# ML estimates for known or invented materials

With ML-HSE06, we obtain for hexagonal Rb$_{15}$Ag$_{2}$Bi$_{6}$Au (P6$_{3}$/mmc, #194) an estimated E$_{g}$ of 0.76 eV.